At the ML-r2SCAN+rVV10 with HSE06 band edges level, F-43m CdTe(110) on I-42d CuBSe2(101) shows a valence band offset ΔEv (positive if lower in the substrate) of -0.24 eV.
At the ML-r2SCAN, quasi-harmonic to first order level, LuGe2 (space group Fd-3m) shows a r2SCAN-calculated average linear thermal expansivity at T = 300 K of 16.6 ppm/°C.
According to ML-r2SCAN, aluminum silicon strontium oxynitride glass (Si/(Al+Si+Sr) = 0.33, Sr/(Al+Si+Sr) = 0.1, N/(N+O) = 0.15) (remark: a learned potential made the glass) has a per-atom formation energy of -2.78 eV atom⁻¹.
According to ML-r2SCAN, Sr2CoZn3 (space group Fmmm) has a free-carrier plasma frequency of 3.08 eV.